README: all listed values are machine-learned estimates of what the stated method would give and should not be cited as calculations or measurements. Some random noise has been added.

For the Ga4V complex in Ge with interstitial zirconium attached, the incremental binding energy (separate cluster and interstitial minus the combined complex, all neutral) expected from surrogate HSE is 2.34 eV.
The short answer is that the surrogate r²SCAN relaxed work of adhesion for the Sn (100)/ZnAl₂O₄ (001) interface with sulfur at a coverage of 1/4 ML (remark: not checked against measurements) is 0.3 J m-2.
For the interfacial segregation energy for an interface between W and Ge (001) containing one titanium atom in an interstitial position (remark: an idealized interface), the surrogate r²SCAN value is -2.2 eV.
Entry for the O–Fe complex (O<sub>i</sub>–Fe<sub>Ge</sub>) in germanium (Ge): surrogate HSE pairing energy for neutral defects (isolated defects minus complex) = 0.9 eV.
Our surrogate HSE estimate of the binding energy (positive if they attract) (between neutral defects) for the Zr-Mn pair (Zr(Ga)–Mn(Ga)) in CuAu-I ordered InGaAs2 (P-4m2, an ordered alloy) is 0.8 eV.
Result for TaB (111) covered first with 9.8 atoms of fluorine per square nanometre and then with RuAl (110) (remark: not checked against measurements), surrogate r²SCAN level, interfacial work of separation (both surfaces relaxed, impurity retained by the one that binds it more strongly): about 0.6 J m-2.
Within the surrogate HSE approximation, the complex binding energy for neutral pair from neutral constituents (isolated defects minus complex) for Ti on Ce's site next to interstitial Sc in ceria (CeO2) (Fm-3m) takes the value 2.0 eV.
Entry for the Ta (110)/MgO (001) interface with an amount of carbon equivalent to 0.56 ML (remark: this method failed a lab check: a work of adhesion's change between two substrates): surrogate r²SCAN+rVV10 separation energy per unit area (after relaxation, impurity kept on the side that minimizes the energy) = 1.0 J m-2.
In surrogate HSE, the binding energy Eb for neutral pair from neutral constituents (> 0 is attractive) associated with interstitial C next to interstitial Ru in h-BN (P63/mmc) is 4.6 eV.
Estimated pair binding energy (energy cost of separating the pair) for neutral defects for a defect pair of the W interstitial and the C interstitial in zinc-blende Si0.5Ge0.5 (F-43m, an ordered alloy) (surrogate HSE): 1.2 eV.
The binding energy (positive if they attract) (between neutral defects) for the N–Zr complex (N_Ge–Zr_Si) in zinc-blende Si0.5Ge0.5 (an ordered alloy), according to surrogate HSE, is about 2.4 eV.
The segregation energy (dopant energy at the best interface site minus that inside the semiconductor) that surrogate r²SCAN assigns to Co on Ge (110) with interstitial ruthenium at the interface (remark: an idealized interface) is -3.1 eV.
For a pair of adjacent defects in MoTe₂ monolayer comprising copper substituting for Te and a vacancy left by a missing Te atom, surrogate HSE gives the pair binding strength (energy by which the neutral pair lies below its separate neutral constituents) as about 0.4 eV.
The predicted separation energy per unit area (after relaxation, impurity kept on the side that minimizes the energy) for Tl (0001) deposited over chlorine at 13.9 atoms per nm² on MoB₂ (01-12) (remark: not checked against measurements), using surrogate r²SCAN, is 1.9 J m-2.
Checked the surrogate r²SCAN+rVV10 relaxed separation energy per unit area for Au (001) bonded to NiGe (011) with nitrogen at 1/4 monolayer coverage in between (remark: this method has passed no lab check, and failed one on pairs that react) and got 2.00 J m-2.
For the complex binding energy for neutral pair from neutral constituents (positive if bound) for Be on Si's site next to Sn on Si's site in zinc-blende SiGe (F-43m, an ordered alloy), the surrogate HSE value is 0.4 eV.
